Neural-network predictions for materials that may not exist (not calculations).

With ML-r2SCAN+rVV10, we obtain for amorphous yttrium zirconium phosphorus oxide (Zr/(Y+Zr+P) = 0.18, P/(Y+Zr+P) = 0.13) (remark: a learned potential made the glass) a material density of 4.94 g cm⁻³. With ML-r2SCAN, we obtain for SmAgIn (P-62m) a resistivity ρ at 300 K of 44.6 μΩ cm. With ML-r2SCAN, quasi-harmonic to first order, we obtain for Au₂Cu₃Zn₃Mg₄Ho₃ (No. 2) an average linear CTE at 300 K (r2SCAN) of 16.0 ppm/°C. With ML-r2SCAN+rVV10 with HSE06 band edges, we obtain for R-3c InBO3(10-14) on F-43m GaP(100), fit 2 a valence band offset (InBO₃ relative to GaP) of -3.14 eV. With ML-PBEsol+U, we obtain for SiSnO₃ (No. 148) a low-frequency dielectric constant of 9.1. Calculations on Al on Zn's site in ZnAl2O4 (Imma) (in the growth that favours it most) with ML-r2SCAN with HSE06 band edges (remark: further charges may be stable) yield a defect formation energy at mid-gap of -0.63 eV. Calculations on a V₂B₃(010)/fcc Co(100) stack with ML-r2SCAN+rVV10 (remark: this method failed a lab check) yield a W_sep of 4.86 J/m2. Calculations on Rb6InAg2Br11 (P1) with ML-r2SCAN+rVV10 yield a predicted VBM–CBM gap of 2.34 eV.